Estimates, from a fitted model

# ML-estimated highest phonon frequency [cm⁻¹]; ML-estimated Debye temperature [kelvins]
Al0.83PGa0.17, 458, 510
AlP0.9Sb0.1, 457, 480
K2PdO3, 612, 320
Ni(AlH4)2, 2040, 530
KSrF3, 340, 340
CaAl2Sb2, 362, 280
Sr3Ta2ZnO9, 843, 360
K2Lu2Cl6, 266, 190
GeO0.1Se0.9, 381, 220
SiPbCl8, 579, 140
RbFeGe2O6, 918, 390
La2Na0.56Cu0.44O4, 635, 380
Co1.33Ni1.67Sn2S2, 366, 310
Bi0.024Pb0.376Sn0.4In0.2Te, 50.3, 170
PtSe, 275, 190
Sn3Bi4O12, 733, 350
monoclinic Mg2P0.07Sb1.93O7 [C2/m], 910, 540
Al2W3O12, 1039, 370
RuIn, 194, 320
FeGa2, 285, 400
Ba2Nd0.51Mn0.49MoO6, 796, 370
triclinic Ca6Nb2O11 [P1], 758, 520
Al0.97Y0.03V4S8, 466, 410
Na0.2K0.8AgF3, 498, 250